Q: What does ML-HSE06 hybrid DFT give for ScMg3Pt4 (Pnma, orthorhombic)?
A: The predicted E_g is 0.00 eV.

Q: What does ML-HSE06 hybrid DFT give for C9H12NiN4O4 (C2, monoclinic)?
A: The predicted E_g is 4.36 eV.

Q: What does ML-HSE06 hybrid DFT give for NaSe2F9 (P-3m1, trigonal)?
A: The predicted E_g is 6.01 eV.

Q: What does ML-HSE06 hybrid DFT give for Mg6La2Mn7MoO24 (R3m, rhombohedral)?
A: The predicted E_g is 0.48 eV.

Q: What does ML-HSE06 hybrid DFT give for RaSnTeO6 (P312)?
A: The predicted E_g is 4.42 eV.

Task: estimate the ML-HSEsol result for Sr4ScTaO8 (Pm, monoclinic).
Answer: predicted E_g 4.81 eV

Task: estimate the ML-HSE06 hybrid DFT result for AgH26C21N5O11 (Ama2, orthorhombic).
Answer: predicted E_g 3.28 eV

Task: estimate the ML-HSE06+D3 result for AgAlP2S6 (P-31c, trigonal).
Answer: predicted E_g 3.06 eV

Task: estimate the ML-HSE06 hybrid DFT result for Y9CSeO12 (C2221, orthorhombic).
Answer: predicted E_g 2.71 eV

Task: estimate the ML-HSE06 hybrid DFT result for Ra3Sc2UO9 (P-3m1, trigonal).
Answer: predicted E_g 3.50 eV

Task: estimate the ML-PBE0 result for Na2Ga4SiF14 (I4/mcm, tetragonal).
Answer: predicted E_g 6.07 eV

Q: What does ML-HSE06 hybrid DFT give for AgZnBeGeTe4 (I-4, tetragonal)?
A: The predicted E_g is 0.00 eV.

Q: What does ML-HSE06 hybrid DFT give for Ga4Bi5Sb (P-4m2, tetragonal)?
A: The predicted E_g is 0.00 eV.

Task: estimate the ML-HSE06 hybrid DFT result for NiAu2O2 (Ibam, orthorhombic).
Answer: predicted E_g 0.15 eV

Task: estimate the ML-HSE06 hybrid DFT result for ScCuSb (P3m1, trigonal).
Answer: predicted E_g 0.00 eV

Q: What does ML-HSE06 hybrid DFT give for K2LiBiCl6 (I4/m, tetragonal)?
A: The predicted E_g is 4.63 eV.

Task: estimate the ML-HSE06+D3 result for ZrAsS (Immm).
Answer: predicted E_g 0.00 eV

Task: estimate the ML-HSE06 hybrid DFT result for Cs4I2O (Cmmm).
Answer: predicted E_g 2.32 eV

Task: estimate the ML-HSE06 hybrid DFT result for Al2BeZrO6 (F-43m, cubic).
Answer: predicted E_g 5.42 eV

Task: estimate the ML-HSE06 hybrid DFT result for Ba2Ni3O8 (C2/m).
Answer: predicted E_g 2.20 eV

Task: estimate the ML-HSE06 hybrid DFT result for Ca2YSbTe2 (Pnma).
Answer: predicted E_g 0.73 eV

Q: What does ML-HSE06 hybrid DFT give for Cs4CdHgSn2Te8 (P42/nnm, tetragonal)?
A: The predicted E_g is 1.41 eV.

Task: estimate the ML-HSE06 hybrid DFT result for RaAg2S2 (P-3m1).
Answer: predicted E_g 1.75 eV

Q: What does ML-HSE06 hybrid DFT give for CdReF6 (Ia-3, cubic)?
A: The predicted E_g is 3.97 eV.

Q: What does ML-HSE06 hybrid DFT give for Sr2AlSbSe5 (Cmc21, orthorhombic)?
A: The predicted E_g is 1.88 eV.

Task: estimate the ML-HSE06 hybrid DFT result for Ta4MoS10 (Cm, monoclinic).
Answer: predicted E_g 0.00 eV

Task: estimate the ML-GW (G0W0@r2SCAN) result for NaGaAs2O7 (C2, monoclinic).
Answer: predicted E_g 6.01 eV

Task: estimate the ML-HSE06 hybrid DFT result for Ca2NbAsO6 (Pma2, orthorhombic).
Answer: predicted E_g 4.17 eV

Task: estimate the ML-HSE06 hybrid DFT result for LiAmGeO4 (P21/m, monoclinic).
Answer: predicted E_g 3.03 eV

Q: What does ML-HSE06 hybrid DFT give for TbTeAs (F-43m, cubic) (remark: 4f levels left out)?
A: The predicted E_g is 0.11 eV.

Task: estimate the ML-HSE06 hybrid DFT result for CaSbVO6 (P-31c, trigonal).
Answer: predicted E_g 3.18 eV

Task: estimate the ML-HSEsol result for LiSr24Sb6I29 (P1, triclinic).
Answer: predicted E_g 1.44 eV